Surrogate-model predictions for known or invented materials:

Cs8Rh7SeCl24 (P3m1, no. 156) was studied in ML-r2SCAN+U+rVV10 (remark: without LO-TO splitting), where its highest Γ-point phonon frequency equals 354 cm^-1.
strontium nitride bromide (R-3m, no. 166) was studied in ML-r2SCAN+rVV10 (remark: without LO-TO splitting), where its highest Γ-point phonon frequency equals 385 cm^-1.
Within ML-r²SCAN, Sc3InN4 (P-3m1) (remark: without LO-TO splitting) is found to have a highest Γ-point phonon frequency of 667 cm^-1.
Within ML-r2SCAN+rVV10, palladium(II) sulfite (P2_1/m, no. 11) (remark: without LO-TO splitting) is found to have a highest Γ-point phonon frequency of 1105 cm^-1.
Within ML-r²SCAN, Sr2NiAs2 (P6_3/mmc, no. 194) (remark: without LO-TO splitting) is found to have a highest Γ-point phonon frequency of 244 cm^-1.
Within ML-r²SCAN, SrTb2O4 (Cmcm, no. 63) (remark: without LO-TO splitting) is found to have a highest Γ-point phonon frequency of 591 cm^-1.
AsO(PO4) (P42/mmc) was studied in ML-r²SCAN (remark: without LO-TO splitting), where its highest Γ-point phonon frequency equals 1182 cm^-1.
Gd4Ti2CuPbO12 (P-1) was studied in ML-r2SCAN+U (remark: without LO-TO splitting), where its highest Γ-point phonon frequency equals 715 cm^-1.
PbLa3VO8 (Cmcm, no. 63) was studied in ML-r²SCAN (remark: without LO-TO splitting), where its highest Γ-point phonon frequency equals 857 cm^-1.
Na3Sc2TiS6 (C2/m, no. 12) was studied in ML-r2SCAN+rVV10 (remark: without LO-TO splitting), where its highest Γ-point phonon frequency equals 343 cm^-1.
LaAg2O4 (I4_1/a, no. 88) was studied in ML-r²SCAN (remark: without LO-TO splitting), where its highest Γ-point phonon frequency equals 564 cm^-1.
BaNiPoO6 (R3m, no. 160) was studied in ML-r2SCAN+U (remark: without LO-TO splitting), where its highest Γ-point phonon frequency equals 672 cm^-1.
Sr3Nb2O8 (Cmce, no. 64) was studied in ML-r²SCAN (remark: without LO-TO splitting), where its highest Γ-point phonon frequency equals 871 cm^-1.
Li4SnSe4 (Fmm2, no. 42) was studied in ML-r²SCAN (remark: without LO-TO splitting), where its highest Γ-point phonon frequency equals 380 cm^-1.
Mn3PTe8 (R-3m, no. 166) was studied in ML-r2SCAN+rVV10 (remark: without LO-TO splitting), where its highest Γ-point phonon frequency equals 272 cm^-1.
Within ML-r²SCAN, Fe3Al5GeO14 (P3, no. 143) (remark: without LO-TO splitting) is found to have a highest Γ-point phonon frequency of 807 cm^-1.
Within ML-r²SCAN, BaZnPdO4 (Imma, no. 74) (remark: without LO-TO splitting) is found to have a highest Γ-point phonon frequency of 613 cm^-1.
MgNiPdO4 (Imm2) was studied in ML-r2SCAN+U (remark: without LO-TO splitting), where its highest Γ-point phonon frequency equals 637 cm^-1.
Within ML-r2SCAN+rVV10, CaAl3Ga6Fe9Pt3 (Imma) (remark: without LO-TO splitting) is found to have a highest Γ-point phonon frequency of 352 cm^-1.
Er2ZrO5 (C2/m) was studied in ML-r2SCAN0 (remark: without LO-TO splitting), where its highest Γ-point phonon frequency equals 768 cm^-1.
Within ML-r2SCANh, BaNbO4 (I4_1/a, no. 88) (remark: without LO-TO splitting) is found to have a highest Γ-point phonon frequency of 917 cm^-1.
Within ML-r2SCAN+rVV10, Ge5Se6 (C2/m, no. 12) (remark: without LO-TO splitting) is found to have a highest Γ-point phonon frequency of 202 cm^-1.
Within ML-r2SCAN+U, CsPb2Cr2F11 (I4/mmm, no. 139) (remark: without LO-TO splitting) is found to have a highest Γ-point phonon frequency of 585 cm^-1.
Within ML-r²SCAN, Sr2La2MgSn3O12 (P1, no. 1) (remark: without LO-TO splitting) is found to have a highest Γ-point phonon frequency of 710 cm^-1.